crystal	space group	functional	result
Rh4CoZnS8	F-43m, cubic	ML-r2SCAN+U	vibrational free energy (298 K) 12 meV/atom
In4MgTe7	C2, monoclinic	ML-DFT (r2SCAN)	volume 36.7 Å³ per atom